ML estimates (not calculations):

ML-r²SCAN run on a-Si68B19H13 (2.281 g/cc) (remark: a learned potential made the glass) finished: low-frequency dielectric constant = 17.8
ML-r²SCAN run on Ag alloyed with Zn (T = 400 K) finished: ΔG_seg (bulk → GB) = -0.13 eV
ML-RPBE run on GdIrGe2 (Immm, no. 71), (100)-oriented surface finished: ΔE_C (RPBE) = 2.42 eV
ML-r²SCAN run on eakerite (Ca2Al2SnSi6O18(OH)2·2H2O) finished: average lattice thermal conductivity κ_L at room temperature without isotope scattering (Boltzmann transport equation, r2SCAN) = 2.71 W/(m·K)
ML-r²SCAN+D3 run on amorphous Sb12Ge8Te64Se16 (remark: a learned potential made the glass) finished: energy of formation per atom = 0.02 eV atom⁻¹
ML-r²SCAN+rVV10 run on a-Ga33Te67 (remark: a learned potential made the glass) finished: ΔE_form = -0.21 eV atom⁻¹
ML-r²SCAN+rVV10 run on K3BSe3 (C2/c, no. 15), (010)-oriented surface, from the bulk band edges finished: E_vac − E_VBM = 3.74 eV
ML-r²SCAN run on Al alloyed with Te (T = 900 K) finished: ΔG_seg (bulk → GB) = -1.07 eV
ML-r²SCAN+rVV10 with HSE06 band edges run on CaMgC2O6(21-34) [R-3]/Y2O3(110) [Ia-3] heterointerface finished: valence band offset ΔE_v (positive if lower in the substrate) = -1.13 eV
ML-HSE06 run on CdZn4Se5 (I-4m2, no. 119), Al substitutional on Zn (Al_Zn) (remark: further charges may be stable) finished: ε(0/+1) − E_v = 2.10 eV
ML-HSE06 run on Zn2PdO4 (Cmmm), (110) surface, from the bulk band edges finished: E_vac − E_VBM = 6.41 eV
ML-r²SCAN run on Cu4MgO3 (Ima2, no. 46), (211)-oriented surface finished: E_surf = 0.87 J/m^2
ML-r²SCAN+rVV10 run on Pnnm CuSe2(010) on P4/nmm BaHfN2(001) (remark: this method failed a lab check) finished: work of interfacial separation = 0.84 J/m^2
ML-r²SCAN+rVV10 run on amorphous 69ZrO2·9.4Ta2O5·7.6Al2O3·14TiO2 (remark: a learned potential made the glass) finished: E-modulus = 131 GPa
ML-r²SCAN run on V2NiH6 (Cm, no. 8) finished: modulus of rigidity (G) = 50 GPa
ML-r²SCAN+rVV10 run on a-In2O3 (remark: a learned potential made the glass) finished: gravimetric density = 6.90 g/cm^3